Surrogate-model predictions

When Cmcm AgCuS(010) on F-43m Li2AgSb(110) is calculated with surrogate r²SCAN+rVV10, the work of separation is 1.08 J/m².
When Ru (0001) on top of NdCd (100) is calculated with surrogate r²SCAN+rVV10, the work of separation is 3.89 J/m².
We ran surrogate r²SCAN+rVV10 on the Re (0001)/SrO-terminated SrTiO3 (001) (cubic perovskite type) interface (remark: this method failed a lab check: a work of adhesion's change between two substrates) and found that its work of separation is 0.82 J/m².
When I41/a BaWO4(001) on I-4 Cu2ZnSnSe4(100) is calculated with surrogate r²SCAN+rVV10, the work of separation is 0.31 J/m².
We ran surrogate r²SCAN+rVV10 on I4/mcm CoSn2(100) on I-42d CuGaSe2(101) (remark: this method failed a lab check: work of separation) and found that its work of separation is 0.88 J/m².
When P-3m1 NiTe2(0001) on Fm-3m Mg2Si(111) is calculated with surrogate r²SCAN+rVV10 (remark: this method failed a lab check: work of separation), the work of separation is 0.72 J/m².
When Zr (10-10) on top of CuMnAs (100) is calculated with surrogate r²SCAN+rVV10, the work of separation is 3.14 J/m².
We ran surrogate r²SCAN+rVV10 on TaO2 (100) on top of TaNi3 (001) and found that its work of separation is 1.96 J/m².
When P4/mbm RbAlF4(001) on I41/a CaMoO4(001) is calculated with surrogate r²SCAN+rVV10, the work of separation is 0.22 J/m².
When Fm-3m Co(100) on P42/nmc ZrO2(101) is calculated with surrogate r²SCAN+rVV10 (remark: this method failed a lab check: work of separation), the work of separation is 1.52 J/m².
When Pm-3m Ni3Si(100) on I4/mcm Fe2B(001) is calculated with surrogate r²SCAN+rVV10, the work of separation is 5.94 J/m².
We ran surrogate r²SCAN+rVV10 on Ti6Ge5 (010) on top of SiC (110) [F-43m] (remark: this method failed a lab check: work of separation) and found that its work of separation is 2.93 J/m².
We ran surrogate r²SCAN+rVV10 on the RuAl (110)/ZnO (11−20) (wurtzite type) interface (remark: this method failed a lab check: a work of adhesion's change between two substrates) and found that its work of separation is 1.79 J/m².
We ran surrogate r²SCAN+rVV10 on Ba2CaWO6 (112) on top of RbHoO2 (0001) and found that its work of separation is 0.25 J/m².
We ran surrogate r²SCAN+rVV10 on Co2Si (100) on top of Ag2O3 (010) (remark: this method failed a lab check: work of separation) and found that its work of separation is 5.55 J/m².
When α-W (110) on top of SrCO3 (100) is calculated with surrogate r²SCAN+rVV10 (remark: this method failed a lab check: work of separation), the work of separation is 1.02 J/m².